Crystal; Symmetry; Theory; net spin moment [μ_B/atom]
Ta4Ge2C; Pbam; ML-r2SCAN meta-GGA; 0.000
Hf4MgB6; P-6m2; ML-r2SCAN meta-GGA; 0.000
ordered CaSnAs0.5P1.5; C2; ML-r2SCANh; 0.000
WAg7Ta9La7; Pm-3m; ML-r2SCAN meta-GGA; 0.001
Ag3Cs3P2; Pmm2; ML-r2SCAN meta-GGA; 0.000
MoWSrO7; P2_1/c; ML-r2SCAN meta-GGA; 0.000
NaAsSe2; Cc; ML-r2SCAN meta-GGA; 0.000
Au6Bi16Ni2GaY; P6/mmm; ML-r2SCAN+rVV10; 0.000